Estimates, from a fitted model

Each compound, then its ML-estimated transverse sound velocity v_T [m/s]
TiFeSb [F-43m] | 2912
Sr2PrSbS6 | 2428
ScCo5 | 3022
Zn2TiH2O5 | 2813
Zr3Ni | 2252
SrH4SO6 | 2325
Zr2AlNi2Bi | 2849